Machine-learning estimates, not calculations

ScGe(111) on a BaNb$_4$O$_6$(100) substrate; surrogate r2SCAN+rVV10; work of separation: 2.54 J m-2
Nb$_2$C(100) on an YNi$_2$(100) substrate; surrogate r2SCAN+rVV10; work of separation: 3.85 J m-2
VFeSb(110) on a CuAlTe$_2$(110) substrate; surrogate r2SCAN+rVV10; work of separation: 2.02 J m-2
ZnO(11$\bar{2}$0) on a ZnGeN$_2$(010) substrate; surrogate r2SCAN+rVV10; work of separation: 3.34 J m-2
KLuS$_2$(10$\bar{1}$4) on a cubic CdSe(110) substrate; surrogate r2SCAN+rVV10; work of separation: 0.54 J m-2
LaMg$_2$(111) on an YPt$_2$(110) substrate; surrogate r2SCAN+rVV10; work of separation: 3.11 J m-2
Cu3Au(111) on ZrC(001) (rock salt structure); surrogate r2SCAN+rVV10 (remark: this method has passed no lab check, and failed one on pairs that react); work of separation: 2.18 J m-2
Hf$_3$Te$_2$(001) on a Ti$_3$O(10$\bar{1}$1) substrate; surrogate r2SCAN+rVV10; work of separation: 1.63 J m-2
Fm-3m InTe(110) on P21/m ZrSe3(001); surrogate r2SCAN+rVV10 (remark: this method failed a lab check: work of separation); work of separation: 0.34 J m-2
Cu(100) on a CuInTe$_2$(001) substrate; surrogate r2SCAN+rVV10 (remark: this method failed a lab check: work of separation); work of separation: 1.71 J m-2
NbIr$_3$(100) on a RuGa$_2$(111) substrate; surrogate r2SCAN+rVV10 (remark: this method failed a lab check: work of separation); work of separation: 3.99 J m-2
Mo$_3$Ga(110) on a NdPt$_2$(110) substrate; surrogate r2SCAN+rVV10; work of separation: 4.13 J m-2
Rh(111) on a Ta$_3$AlC$_2$(0001) substrate; surrogate r2SCAN+rVV10; work of separation: 6.19 J m-2
Cu(110) on a NiSi$_3$P$_4$(102) substrate; surrogate r2SCAN+rVV10 (remark: this method failed a lab check: work of separation); work of separation: 2.18 J m-2
ScNiSb(110) on a ZnIn$_2$Te$_4$(100) substrate; surrogate r2SCAN+rVV10; work of separation: 1.22 J m-2
BaAg$_2$(011) on an IrO$_2$(100) substrate; surrogate r2SCAN+rVV10; work of separation: 2.3 J m-2
YH$_2$(111) on a Cu$_2$CdSnTe$_4$(101) substrate; surrogate r2SCAN+rVV10 (remark: this method failed a lab check: work of separation); work of separation: 1.57 J m-2
I4/mmm Pt2Si(112) on I4/mcm Ta2Si(211); surrogate r2SCAN+rVV10; work of separation: 3.74 J m-2
Fd-3m LaMg2(111) on Fd-3m ZnRh2O4(111); surrogate r2SCAN+rVV10 (remark: this method failed a lab check: work of separation); work of separation: 3.91 J m-2
Al$_5$C$_3$N(0001) on a BaMgF$_4$(010) substrate; surrogate r2SCAN+rVV10; work of separation: 0.6 J m-2
HfSi$_2$(010) on a t-ZrO$_2$(101) substrate; surrogate r2SCAN+rVV10 (remark: this method failed a lab check: work of separation); work of separation: 1.56 J m-2
Ni$_3$Si(110) on a HgCdO$_2$(100) substrate; surrogate r2SCAN+rVV10 (remark: this method failed a lab check: work of separation); work of separation: 2.04 J m-2
Fd-3m Co3O4(110) on Fm-3m KBr(110); surrogate r2SCAN+rVV10; work of separation: 0.75 J m-2
Fm-3m Al(100) on Pa-3 RuTe2(100); surrogate r2SCAN+rVV10 (remark: this method failed a lab check: work of separation); work of separation: 1.36 J m-2